Estimated by a model fitted to DFT

* o-HfO2 (space group Pca21, #29), cadmium-fluorine pair (Cd_Hf–F_O): ML-estimated HSE06 (remark: shallow levels aren't counted) E(+2/+1) - E_VBM 0.36 eV
* α-Al2O3 (space group R-3c), Cl on O's site next to Re on Al's site: ML-estimated HSE06 (remark: shallow levels aren't counted) E(−1/−2) - E_VBM 7.77 eV
* ordered Hf0.5Zr0.5O2 (space group Pc, #7), arsenic-antimony pair (As_O–Sb_Hf), an ordered alloy: ML-HSE06 (remark: shallow levels aren't counted) E(+8/+6) - E_VBM 0.73 eV
* hexagonal GaN, sulfur-copper pair (S_N–Cu_i): ML-HSE06 (remark: shallow levels aren't counted) E(+2/0) - E_VBM 2.57 eV
* diamond cubic Si (space group Fd-3m, #227), silver-phosphorus pair (Ag_Si–P_Si): ML-predicted HSE06 (remark: shallow levels aren't counted) E(+1/0) - E_VBM 0.31 eV
* c-BN, scandium-fluorine pair (Sc_B–F_i): ML-predicted HSE06 (remark: shallow levels aren't counted) E(0/−1) - E_VBM 1.41 eV
* 3C-SiC, phosphorus-palladium pair (P_C–Pd_Si): ML-predicted HSE06 (remark: shallow levels aren't counted) E(+1/0) - E_VBM 0.47 eV